Estimates from a network trained on simulations:

With ML-r2SCAN, we obtain for a film of Au₃Ti on amorphous Al₂O₃, with 4.5 O/nm² at the interface (remark: a learned potential made the glass) a unrelaxed work of separation of 2.87 J/m². With ML-r2SCAN, we obtain for a film of crystalline Ti₃TaC₄ on amorphous HfO₂ (remark: a learned potential made the glass) a unrelaxed work of separation of 1.60 J/m². Calculations on HfTl on amorphous Al2O3 with ML-r2SCAN (remark: a learned potential made the glass) yield a unrelaxed work of separation of 0.87 J/m². Calculations on a film of crystalline MoAlN₂ on amorphous HfSiO₄, with 2 O/nm² at the interface with ML-r2SCAN (remark: a learned potential made the glass) yield a unrelaxed work of separation of 2.55 J/m². Calculations on a film of Sr₃Fe on amorphous HfSiO₄ with ML-r2SCAN (remark: a learned potential made the glass) yield a unrelaxed work of separation of 2.55 J/m². Calculations on crystalline Zn on amorphous SiO2 with ML-r2SCAN (remark: a learned potential made the glass) yield a unrelaxed work of separation of 0.11 J/m². With ML-r2SCAN, we obtain for a film of MoZn on amorphous Al₂O₃ (remark: a learned potential made the glass) a unrelaxed work of separation of 0.98 J/m². With ML-r2SCAN, we obtain for IrV on amorphous HfO2 (remark: a learned potential made the glass) a unrelaxed work of separation of 3.16 J/m². With ML-r2SCAN, we obtain for a film of Al₃W on amorphous SiO₂ (remark: a learned potential made the glass) a unrelaxed work of separation of 0.67 J/m². With ML-r2SCAN, we obtain for a film of CoTa on amorphous ZrO₂, with 4.5 O/nm² at the interface (remark: a learned potential made the glass) a unrelaxed work of separation of 3.50 J/m². With ML-r2SCAN, we obtain for a film of NiRe on amorphous Al₂O₃ (remark: a learned potential made the glass) a unrelaxed work of separation of 1.68 J/m². With ML-r2SCAN, we obtain for a film of largely disordered AlZr on amorphous HfSiO₄ (remark: a learned potential made the glass) a unrelaxed work of separation of 2.25 J/m².